# Properties predicted by machine learning (not simulated directly)

Sb2Se3 [C2/m], fluorine on the selenium site, optimal growth conditions for forming the defect | ML-r²SCAN+rVV10 with HSE06 band edges (remark: further charges may be stable) | formation energy with Fermi level in mid gap: 0.57 eV
Ca13Ge2I24 [P-1], (001) surface plane | ML-r²SCAN+U+rVV10 | ionization potential: 5.93 eV
amorphous Be2Ta2O7 on monolayer MoTe2 | ML-r²SCAN with hybrid band edges (remark: a learned potential made the glass; this method failed a lab check) | electron barrier: 1.09 eV
amorphous Al35Ru26Bi20Zr19 oxide | ML-r²SCAN+rVV10 (remark: a learned potential made the glass) | Young's modulus: 100 GPa